Estimated by a model fitted to DFT

Pmn2$_{1}$ WTe$_{2}$ (001) on top of R$\bar{3}$m RbLuSe$_{2}$ (0001) by ML-r2SCAN+rVV10 (remark: this method failed a lab check: work of separation) → work of separation W$_{sep}$ 0.31 J/m²
I4/m Nb$_{5}$Se$_{4}$ (100) on top of Pna2$_{1}$ MgSiN$_{2}$ (010) by ML-r2SCAN+rVV10 (remark: this method failed a lab check: work of separation) → work of separation W$_{sep}$ 0.36 J/m²
Zn (0001)/α-MoB-structured MoB (110) interface by ML-r2SCAN+rVV10 (remark: this method has passed no lab check, and failed one on pairs that react) → work of separation W$_{sep}$ 2.46 J/m²
Cmcm NbB (010) on top of Cmc2$_{1}$ Cs$_{2}$S$_{3}$ (110) by ML-r2SCAN+rVV10 (remark: this method failed a lab check: work of separation) → work of separation W$_{sep}$ 1.51 J/m²
Im$\bar{3}$m Mo (110) on top of Im$\bar{3}$m Na (110) by ML-r2SCAN+rVV10 → work of separation W$_{sep}$ 1.49 J/m²
P6$_{3}$/mmc Hf (0001) on top of Pm$\bar{3}$m TbMg (110) by ML-r2SCAN+rVV10 → work of separation W$_{sep}$ 2.48 J/m²
Im-3m V(100) on I4/mmm K2MgH4(001) by ML-r2SCAN+rVV10 (remark: this method failed a lab check: work of separation) → work of separation W$_{sep}$ 0.45 J/m²
Pm$\bar{3}$m ZrRh$_{3}$ (110) on top of I4/m Zr$_{5}$Te$_{4}$ (100) by ML-r2SCAN+rVV10 → work of separation W$_{sep}$ 3.45 J/m²
Cmm2 V$_{2}$MoO$_{8}$ (010) on top of P2$_{1}$/c LaTaO$_{4}$ (001) by ML-r2SCAN+rVV10 → work of separation W$_{sep}$ 1.17 J/m²
P6$_{3}$/mmc Cd (0001) on top of P6$_{3}$22 Ni$_{3}$N (0001) by ML-r2SCAN+rVV10 → work of separation W$_{sep}$ 2.69 J/m²
Cmcm YSi(111) on Pnma Cr3C2(001) by ML-r2SCAN+rVV10 → work of separation W$_{sep}$ 3.33 J/m²
Fd-3m LiZn(111) on Fm-3m Al(110) by ML-r2SCAN+rVV10 → work of separation W$_{sep}$ 1.51 J/m²
Fm$\bar{3}$m Au (111) on top of I4/mmm Ba$_{2}$ZrS$_{4}$ (001) by ML-r2SCAN+rVV10 (remark: this method failed a lab check: work of separation) → work of separation W$_{sep}$ 0.86 J/m²
P2$_{1}$3 CoSi (100) on top of Im$\bar{3}$m Mo (100) by ML-r2SCAN+rVV10 → work of separation W$_{sep}$ 4.86 J/m²
Ag (001)/rock salt-structured BaO (110) interface by ML-r2SCAN+rVV10 (remark: this method failed a lab check: a work of adhesion's change between two substrates) → work of separation W$_{sep}$ 0.92 J/m²
Fd-3m Fe3O4(100) on Pm-3m YPd3(100) by ML-r2SCAN+rVV10 → work of separation W$_{sep}$ 2.33 J/m²
Fd$\bar{3}$m Ti$_{2}$C (111) on top of R$\bar{3}$m RbTmO$_{2}$ (0001) by ML-r2SCAN+rVV10 (remark: this method failed a lab check: work of separation) → work of separation W$_{sep}$ 0.51 J/m²
P31c Si$_{3}$N$_{4}$ (10$\bar{1}$0) on top of F$\bar{4}$3m ZnS (110) by ML-r2SCAN+rVV10 → work of separation W$_{sep}$ 1.65 J/m²
Pm$\bar{3}$m SrTl (111) on top of Pm$\bar{3}$m FeNi$_{3}$ (111) by ML-r2SCAN+rVV10 → work of separation W$_{sep}$ 2.28 J/m²
Fm$\bar{3}$m NbC (100) on top of I4/mcm Hf$_{2}$Si (101) by ML-r2SCAN+rVV10 → work of separation W$_{sep}$ 3.17 J/m²
Pm$\bar{3}$m YPt$_{3}$ (100) on top of P6$_{3}$/mmc Zn (0001) by ML-r2SCAN+rVV10 → work of separation W$_{sep}$ 3.32 J/m²
R-3c Ga2O3(10-11) on Fm-3m NaH(100) by ML-r2SCAN+rVV10 → work of separation W$_{sep}$ 0.99 J/m²
Fm$\bar{3}$m Yb (110) on top of I4/mcm Ir$_{3}$Si (101) by ML-r2SCAN+rVV10 → work of separation W$_{sep}$ 2.92 J/m²
Pd (111)/tungsten carbide-structured MoC (10$\bar{1}$1) interface by ML-r2SCAN+rVV10 (remark: this method has passed no lab check, and failed one on pairs that react) → work of separation W$_{sep}$ 4.09 J/m²
C2/m TaSb$_{2}$ (10$\bar{1}$) on top of Pm$\bar{3}$m Ca$_{3}$SnO (110) by ML-r2SCAN+rVV10 (remark: this method failed a lab check: work of separation) → work of separation W$_{sep}$ 1.08 J/m²
Fm$\bar{3}$m Pd (111) on top of I4/m Ti$_{5}$Se$_{4}$ (110) by ML-r2SCAN+rVV10 → work of separation W$_{sep}$ 2.42 J/m²
Fm-3m NbC(100) on R-3m SrZrN2(10-14) by ML-r2SCAN+rVV10 (remark: this method failed a lab check: work of separation) → work of separation W$_{sep}$ 1.13 J/m²
P$\bar{3}$m1 CaMg$_{2}$N$_{2}$ (10$\bar{1}$1) on top of I4/mmm Ba$_{2}$PbO$_{4}$ (110) by ML-r2SCAN+rVV10 → work of separation W$_{sep}$ 1.12 J/m²
P21/m TaS3(10-1) on Pm-3m LaPb3(110) by ML-r2SCAN+rVV10 → work of separation W$_{sep}$ 0.99 J/m²
Pnma IrSi(010) on C2/c SrAl4O7(100) by ML-r2SCAN+rVV10 (remark: this method failed a lab check: work of separation) → work of separation W$_{sep}$ 0.81 J/m²
Pm$\bar{3}$m ZrRu (100) on top of P$\bar{4}$m2 InGaSb$_{2}$ (001) [zincblende (100)] by ML-r2SCAN+rVV10 (remark: this method failed a lab check: work of separation) → work of separation W$_{sep}$ 3.85 J/m²
P6$_{3}$/mmc Ti$_{3}$Al (0001) on top of P$\bar{3}$m1 Ni$_{2}$In$_{3}$ (0001) by ML-r2SCAN+rVV10 → work of separation W$_{sep}$ 2.69 J/m²